Approximate values from a learned model for known or invented materials (not first-principles results)

Task: estimate the ML-r²SCAN result for amorphous B80Si20 oxynitride with 82% N (remark: a learned potential made the glass).
Answer: static dielectric constant 5.99

Task: estimate the ML model of the study of a defect (r²SCAN, against HSE06's band edges) result for the Ga_As defect in rhombohedral Ge₃₁As₁₂ (R32) (remark: further charges may be stable).
Answer: ΔH_f of the defect at E_F = E_VBM + E_g/2 in its most favorable growth limit 0.66 eV

Q: What does ML-r²SCAN+rVV10 give for SiGe2F12 (P2)?
A: The m_h is 19.0 mₑ.

Q: What does ML-r²SCAN give for a-HfO₂ with a crystalline NbAlN₂ overlayer (remark: a learned potential made the glass; this method failed a lab check)?
A: The WF_eff is 3.92 eV.